formula, symmetry, system, functional, lattice thermal conductivity without isotope scattering [W/(m K)]
FFeO3S, P2, at 300 K, ML-r2SCAN+U, 2.58